# Learned estimates of DFT results (not simulated directly)

Compound; Space group; Method; Result
VAs2; C2/m; ML-DFT-r2SCAN; plasma frequency 1.23 eV
Sc24Ir4Ru5Rh15; C2/m; ML-DFT-r2SCAN; plasma frequency 4.36 eV
Mg2Rh2Si; P4/mbm; ML-DFT-r2SCAN; plasma frequency 4.86 eV
Mg2Be9N7; I4/mmm; ML-DFT-r2SCAN; plasma frequency 2.65 eV
Cu3Zn2Sn; P2/c; ML-r2SCAN, from the Fermi surface; mean intraband plasma frequency 6.88 eV
Zn2Ni3As5Pd3Pt2; P-62m; ML-DFT-r2SCAN; plasma frequency 3.80 eV
SrAuPdGa; P-3m1; ML-DFT-r2SCAN; plasma frequency 5.68 eV
CaNi3Al2; Cmmm; ML-DFT-r2SCAN; plasma frequency 4.80 eV
Ca3Pd8In; P4_2mc; ML-DFT-r2SCAN; plasma frequency 3.39 eV
Y4Sc6Ta15V5; P4/mmm; ML-DFT-r2SCAN; plasma frequency 2.40 eV
As2MnPd3O8; P-1; ML-r2SCAN+U; plasma frequency 1.29 eV
Ag6GeAl5; C2/m; ML-DFT-r2SCAN; plasma frequency 6.71 eV
Y2TiSiGe2; Pmmm; ML-DFT-r2SCAN; plasma frequency 2.67 eV
Rh6SnSb; Fm-3m; ML-DFT-r2SCAN; plasma frequency 4.23 eV
Ca2Pd3CuAs4; P-4m2; ML-DFT-r2SCAN; plasma frequency 4.02 eV
ZrNb2N; P4/nmm; ML-DFT-r2SCAN; plasma energy ħω_p (r2SCAN) 4.46 eV